Estimates, from a fitted model

# ML-estimated bulk modulus [GPa]; ML-estimated heat conductivity [W/mK]; ML-estimated volume per atom [Å³]; ML-estimated characteristic Debye temperature [K]
SnV2O7 (tin vanadium oxide) | 49.7, 5.4, 16.28, 379
LaGa0.17Cu0.83O3 (lanthanum gallium copper oxide) | 151, 2.90, 11.98, 418
V5Sb3 (vanadium antimonide) | 85, 4.04, 17.41, 252
intermetallic Cr0.95Ni0.05 | 181, 12.9, 11.93, 590
LaCu1.06Ru0.05As2 | 88, 10.1, 20.6, 276
GeC [P63mc, no. 186] | 197, 443, 11.87, 738
Yb0.8Tm0.2AgGe (ytterbium thulium silver germanide) | 84, 2.30, 20.0, 237
TbFeS3 (terbium iron sulfide) | 82, 1.71, 19.16, 308
CeNi4Sb12 (cerium nickel antimonide) | 87, 7.2, 22.7, 264
SrCe0.9Y0.1O2.925 | 112, 3.03, 15.64, 406
CoSi4Os3 | 240, 8.0, 12.80, 374
FeIO | 35.0, 4.35, 21.1, 211
intermetallic La0.15Eu0.85 | 12.6, 1.89, 46.6, 121
K6Rb3I2Cl3O14 | 20.8, 0.76, 20.2, 208
Mn0.9408Mg0.01Ca0.01Ga0.0392CO3 | 112, 4.15, 10.37, 524
NH4P4O6Br | 18.3, 1.84, 13.39, 275